Crystal	Symmetry	System	Theory	Remark	Result
In0.4375Al0.5625As/In0.375Ga0.625P0.375Sb0.625 on InP(001)	-	-	ML-HSE06 + spin-orbit coupling	this method failed a lab check	valence band offset (In<sub>0.4375</sub>Al<sub>0.5625</sub>As relative to In<sub>0.375</sub>Ga<sub>0.625</sub>P<sub>0.375</sub>Sb<sub>0.625</sub>) -0.83 eV
Na<sub>2</sub>MgO<sub>2</sub>	Pbcn	(100) surface	ML-r2SCAN+rVV10	-	ionization energy 3.47 eV
fcc Rh	-	Hf at infinite dilution	ML-r2SCAN	-	ΔH<sub>sol</sub> (elemental solute reference) -2.62 eV
Sr<sub>3</sub>AuZn<sub>3</sub>	C2/m	-	ML-PBEsol	-	compression modulus 34.6 GPa
GaTlTeSe<sub>6</sub>	P4<sub>2</sub>nm	-	ML-r2SCAN	-	hole effective mass 0.87 mₑ
Ti<sub>6</sub>IrAl<sub>5</sub>	Cmmm	-	ML-r2SCAN	-	ω<sub>p</sub> 2.33 eV
PbTi<sub>0.25</sub>Ge<sub>0.75</sub>O<sub>3</sub>–KNbO<sub>3</sub> heterointerface, strained to LaAl<sub>0.75</sub>In<sub>0.25</sub>O<sub>3</sub> (001)	-	-	an ML model of a dielectric-dependent hybrid + spin-orbit coupling	this method failed a lab check	conduction band offset (KNbO<sub>3</sub> relative to PbTi<sub>0.25</sub>Ge<sub>0.75</sub>O<sub>3</sub>) -0.67 eV
Rb<sub>3</sub>Dy<sub>2</sub>YTe<sub>6</sub>	C2/m	single Dy ↔ Y site swap, charge: 0	ML-r2SCAN+rVV10	-	E<sub>f</sub> (close antisite pair) -0.03 eV
InBr<sub>2</sub>	Pnna	-	ML-r2SCAN+rVV10	without LO-TO splitting	highest Γ-point phonon frequency 238 cm^-1
Pd(001) on Li2CO3(001) (zabuyelite structure)	-	-	ML-r2SCAN+rVV10 with HSE06 band edges	-	Schottky barrier Φ<sub>n</sub> 4.31 eV
LaCrO3 (lanthanum orthochromite)	Pnma	interchange of one O atom and one Cr atom, charge: 0	ML-r2SCAN	-	E<sub>f</sub> (close antisite pair) 8.86 eV
Cs<sub>6</sub>CaO<sub>4</sub>	I222	(101) surface, from the bulk band edges	ML-r2SCAN	-	ionization energy 1.75 eV
ScAu–H-terminated diamond(100) interface	-	-	ML-r2SCAN with HSE06 band edges	this method failed a lab check	Schottky barrier Φ<sub>n</sub> 4.52 eV
N<sub>2</sub>Pd	P-3m1	(01-13) surface	ML-r2SCAN+rVV10	-	surface energy σ 0.52 J m⁻²
Co<sub>2</sub>C	Pnnm	neutral vacancy on the Co sublattice (V<sub>Co</sub>), Co-rich limit	ML-r2SCAN	-	defect formation enthalpy ΔH<sub>f</sub> 1.26 eV
a-Se<sub>38</sub>Sb<sub>36</sub>Te<sub>19</sub>Si<sub>7</sub>	-	-	ML-r2SCAN+D3	a learned potential made the glass	predicted band gap excluding tail states 1.39 eV